Task: estimate the ML-DFT (r2SCAN) result for Ag3Zn2MgAc3Ca3S12 (P-1).
Answer: formation energy -1.69 eV atom⁻¹

Task: estimate the ML-DFT (r2SCAN) result for LaC9 (lanthanum carbide) (P-3m1).
Answer: incompressibility 153 GPa